ML estimates for possibly hypothetical materials.

We ran ML-r²SCAN on PtSc on top of HfO$_{2}$ (remark: a learned potential made the glass) and found that its work of separation W$_{sep}$ without relaxation is 3.1 J m⁻².
When Hf$_{3}$Os on top of HfO$_{2}$ is calculated with ML-r²SCAN (remark: a learned potential made the glass), the work of separation W$_{sep}$ without relaxation is 3.7 J m⁻².
When Pt$_{3}$V on top of HfSiO$_{4}$ is calculated with ML-r²SCAN (remark: a learned potential made the glass), the work of separation W$_{sep}$ without relaxation is 1.1 J m⁻².
We ran ML-r²SCAN on Be on top of HfSiO$_{4}$ (remark: a learned potential made the glass) and found that its work of separation W$_{sep}$ without relaxation is 2.1 J m⁻².
We ran ML-r²SCAN on ZrIr on top of Al$_{2}$O$_{3}$ (remark: a learned potential made the glass) and found that its work of separation W$_{sep}$ without relaxation is 3.0 J m⁻².
When AgSn on top of ZrO$_{2}$ is calculated with ML-r²SCAN (remark: a learned potential made the glass), the work of separation W$_{sep}$ without relaxation is 0.4 J m⁻².
We ran ML-r²SCAN on Rh3Hf on amorphous Al2O3 (remark: a learned potential made the glass) and found that its work of separation W$_{sep}$ without relaxation is 2.0 J m⁻².
When largely disordered LuV on top of Al$_{2}$O$_{3}$, with 7 interfacial O atoms per nm² is calculated with ML-r²SCAN (remark: a learned potential made the glass), the work of separation W$_{sep}$ without relaxation is 3.1 J m⁻².
We ran ML-r²SCAN on Pb$_{3}$Mo on top of Al$_{2}$O$_{3}$, with 7 interfacial O atoms per nm² (remark: a learned potential made the glass) and found that its work of separation W$_{sep}$ without relaxation is 2.0 J m⁻².
We ran ML-r²SCAN on largely disordered AlHf on top of ZrO$_{2}$ (remark: a learned potential made the glass) and found that its work of separation W$_{sep}$ without relaxation is 3.7 J m⁻².
When crystalline IrW on amorphous Al2O3 with 2 O/nm² between them is calculated with ML-r²SCAN (remark: a learned potential made the glass), the work of separation W$_{sep}$ without relaxation is 2.2 J m⁻².
When largely disordered La3Ta on amorphous ZrO2 is calculated with ML-r²SCAN (remark: a learned potential made the glass), the work of separation W$_{sep}$ without relaxation is 4.3 J m⁻².
We ran ML-r²SCAN on crystalline Ta$_{3}$Ru on top of Al$_{2}$O$_{3}$, with 4.5 interfacial O atoms per nm² (remark: a learned potential made the glass) and found that its work of separation W$_{sep}$ without relaxation is 2.4 J m⁻².
When Ta$_{3}$Fe on top of Al$_{2}$O$_{3}$ is calculated with ML-r²SCAN (remark: a learned potential made the glass), the work of separation W$_{sep}$ without relaxation is 3.0 J m⁻².
When Zr$_{3}$Sn on top of ZrO$_{2}$, with 4.5 interfacial O atoms per nm² is calculated with ML-r²SCAN (remark: a learned potential made the glass), the work of separation W$_{sep}$ without relaxation is 3.7 J m⁻².
When Mn on top of HfO$_{2}$, with 7 interfacial O atoms per nm² is calculated with ML-r²SCAN (remark: a learned potential made the glass), the work of separation W$_{sep}$ without relaxation is 2.8 J m⁻².
When LuMn on top of ZrO$_{2}$ is calculated with ML-r²SCAN (remark: a learned potential made the glass), the work of separation W$_{sep}$ without relaxation is 4.0 J m⁻².
When crystalline MoTiC2 on amorphous HfSiO4 is calculated with ML-r²SCAN (remark: a learned potential made the glass), the work of separation W$_{sep}$ without relaxation is 0.8 J m⁻².
When largely disordered CdAg on top of Al$_{2}$O$_{3}$ is calculated with ML-r²SCAN (remark: a learned potential made the glass), the work of separation W$_{sep}$ without relaxation is 0.7 J m⁻².
When RhSn on top of SiO$_{2}$ is calculated with ML-r²SCAN (remark: a learned potential made the glass), the work of separation W$_{sep}$ without relaxation is 0.0 J m⁻².
When CdTa on amorphous HfO2 is calculated with ML-r²SCAN (remark: a learned potential made the glass), the work of separation W$_{sep}$ without relaxation is 0.9 J m⁻².
When IrTc on top of ZrO$_{2}$ is calculated with ML-r²SCAN (remark: a learned potential made the glass), the work of separation W$_{sep}$ without relaxation is 2.5 J m⁻².
We ran ML-r²SCAN on Pd$_{3}$Ni on top of ZrO$_{2}$, with 2 interfacial O atoms per nm² (remark: a learned potential made the glass) and found that its work of separation W$_{sep}$ without relaxation is 2.0 J m⁻².
We ran ML-r²SCAN on Sr$_{3}$Ni on top of Al$_{2}$O$_{3}$ (remark: a learned potential made the glass) and found that its work of separation W$_{sep}$ without relaxation is 2.3 J m⁻².
We ran ML-r²SCAN on crystalline AgHf on amorphous Al2O3 (remark: a learned potential made the glass) and found that its work of separation W$_{sep}$ without relaxation is 2.6 J m⁻².
We ran ML-r²SCAN on Bi$_{3}$Nb on top of HfO$_{2}$ (remark: a learned potential made the glass) and found that its work of separation W$_{sep}$ without relaxation is 0.2 J m⁻².
We ran ML-r²SCAN on crystalline Nb$_{3}$RuN$_{4}$ on top of ZrO$_{2}$, with 4.5 interfacial O atoms per nm² (remark: a learned potential made the glass) and found that its work of separation W$_{sep}$ without relaxation is 4.4 J m⁻².
When largely disordered Ta$_{3}$Ca on top of HfSiO$_{4}$, with 4.5 interfacial O atoms per nm² is calculated with ML-r²SCAN (remark: a learned potential made the glass), the work of separation W$_{sep}$ without relaxation is 2.4 J m⁻².
When crystalline RuC on top of ZrO$_{2}$, with 4.5 interfacial O atoms per nm² is calculated with ML-r²SCAN (remark: a learned potential made the glass), the work of separation W$_{sep}$ without relaxation is 2.9 J m⁻².
When Mo$_{3}$Sn on top of ZrO$_{2}$ is calculated with ML-r²SCAN (remark: a learned potential made the glass), the work of separation W$_{sep}$ without relaxation is 1.0 J m⁻².
We ran ML-r²SCAN on AgHf on top of Al$_{2}$O$_{3}$ (remark: a learned potential made the glass) and found that its work of separation W$_{sep}$ without relaxation is 1.5 J m⁻².
We ran ML-r²SCAN on Mg$_{3}$Al on top of Al$_{2}$O$_{3}$ (remark: a learned potential made the glass) and found that its work of separation W$_{sep}$ without relaxation is 1.6 J m⁻².